Estimated by a model fitted to DFT

## Y5Ge3 (10-10)/SrTa4O11 (10-12) stack
ML-predicted r2SCAN+rVV10 results
remark: this method failed a lab check: work of separation
ideal work of separation: 2.56 J m-2

## SnO (001)/K3AuO (110) stack
ML-predicted r2SCAN+rVV10 results
ideal work of separation: 0.26 J m-2

## P-3m1 Nd2O2S(0001) on R-3m RbTmO2(10-14)
ML-predicted r2SCAN+rVV10 results
ideal work of separation: 1.05 J m-2

## TmTl (110)/HfB12 (111) stack
ML-predicted r2SCAN+rVV10 results
ideal work of separation: 3.51 J m-2

## IrO2 (101)/MgB2 (10-11) stack
ML-predicted r2SCAN+rVV10 results
ideal work of separation: 3.66 J m-2

## Cmcm ZrSi2(001) on P42/mnm MoO2(101)
ML-predicted r2SCAN+rVV10 results
ideal work of separation: 2.47 J m-2

## CuZn (110) in contact with ZrC (110)
ML-predicted r2SCAN+rVV10 results
remark: this method has passed no lab check, and failed one on pairs that react
ideal work of separation: 3.25 J m-2

## Mo2N (100)/SrZn2As2 (10-11) stack
ML-predicted r2SCAN+rVV10 results
remark: this method failed a lab check: work of separation
ideal work of separation: 1.47 J m-2

## Os(0001) on Al-ended Ta2AlC(0001) (211 MAX structure)
ML-predicted r2SCAN+rVV10 results
remark: this method has passed no lab check, and failed one on pairs that react
ideal work of separation: 4.55 J m-2

## HfSiS (001)/Nb2Se (001) stack
ML-predicted r2SCAN+rVV10 results
ideal work of separation: 0.8 J m-2

## Fm-3m GeTe(100) on F-43m ZrCoBi(100)
ML-predicted r2SCAN+rVV10 results
ideal work of separation: 1.96 J m-2

## Ba (110) in contact with SrO (110)
ML-predicted r2SCAN+rVV10 results
remark: this method failed a lab check: a work of adhesion's change between two substrates
ideal work of separation: 1.09 J m-2